Estimates for ideal, clean interfaces

[estimated r2SCAN+rVV10] hexagonal Zr₅Ge₃ (10-10)/fcc Co (100) interface: work of separation = 4.04 J/m²
[estimated r2SCAN+rVV10] orthorhombic CoGe₂ (111)/oP₁₀-CrB₄ (101) interface: work of separation = 2.56 J/m²